Rough figures, taken from calculations and perturbed at random.

The approximate DFT-r2SCAN prediction for the interface segregation energy E_seg with respect to bulk Ge of Na_i at the Ge/Si0.25Ge0.75(001) heterointerface (1.59×10¹⁴ cm⁻²) (remark: the alloy is an ordered stand-in) is 0.01 eV.
Based on approximate DFT-HSE06, the interface segregation energy E_seg with respect to bulk Si for the Ge/Si(001) heterojunction with Cu incorporated interstitially at the interface (1.69×10¹⁴ cm⁻²) (remark: another sort of site lies lower) is estimated at about 0.04 eV.
If you need the interface segregation energy E_seg with respect to bulk Si for Al substituting for Ge or Si at the Si0.5Ge0.5/Si(110) heterointerface (1.19×10¹⁴ cm⁻²) (remark: the alloy is an ordered stand-in), approximate DFT-r2SCAN gives -0.29 eV.
Approximate DFT-HSE06 puts the interface segregation energy E_seg with respect to bulk Si for the Ge/Si(111) heterojunction with Li incorporated interstitially at the interface (1.95×10¹⁴ cm⁻²) at about 0.0 eV.
For the interface segregation energy E_seg with respect to bulk Si for O_i at the Si/Si0.75Ge0.25(001) heterointerface (0.83×10¹⁴ cm⁻²) (remark: the alloy is an ordered stand-in; a nearly equal site gives another shift), the approximate DFT-r2SCAN value is 0.03 eV.
At the approximate DFT-r2SCAN level, the segregation energy from bulk Si0.75Ge0.25 for Cl_i at the Si0.75Ge0.25/Si(001) heterointerface (1.69×10¹⁴ cm⁻²) (remark: the alloy is an ordered stand-in) is 0.0 eV.
Question: For Al in place of Ge or Si at the interface of Ge on Si(110) (1.59×10¹⁴ per cm²), what is the interface segregation energy E_seg with respect to bulk Si in approximate DFT-HSE06? Answer: about -0.6 eV.
For Sb substituting for Ge or Si at the Ge/Si(001) heterointerface (1.69×10¹⁴ cm⁻²), the interface segregation energy E_seg with respect to bulk Ge expected from approximate DFT-HSE06 is -0.18 eV.
Approximate DFT-r2SCAN puts the interface segregation energy E_seg with respect to bulk Ge for Ge on (001)-oriented Si0.25Ge0.75 with Bi occupying Ge or Si lattice sites at the interface (0.79×10¹⁴ cm⁻²) (remark: the alloy is an ordered stand-in) at about 0.03 eV.
The approximate DFT-r2SCAN interface segregation energy E_seg with respect to bulk Si for the Ge/Si(001) heterojunction with O incorporated interstitially at the interface (0.84×10¹⁴ cm⁻²) (remark: a nearly equal site gives another shift) is -0.06 eV.
If you need the interface segregation energy E_seg with respect to bulk Si for the Ge/Si(111) heterojunction with H incorporated interstitially at the interface (1.95×10¹⁴ cm⁻²), approximate DFT-r2SCAN gives -0.1 eV.
We consider Zn in place of Al or Ga at the interface of AlAs on GaAs(001) (1.56×10¹⁴ per cm²), for which the approximate DFT-r2SCAN segregation energy from bulk AlAs is -0.3 eV.
When a substitutional Sb impurity (As or P site) at the In0.5Ga0.5P/GaAs(001) interface (1.56×10¹⁴ cm⁻²) is treated with approximate DFT-HSE06, the segregation energy from bulk In0.5Ga0.5P is -0.23 eV.
For Si in place of Ga or In at the interface of In0.25Ga0.75As on GaAs(001) (1.56×10¹⁴ per cm²), the segregation energy from bulk In0.25Ga0.75As expected from approximate DFT-r2SCAN is 0.0 eV.
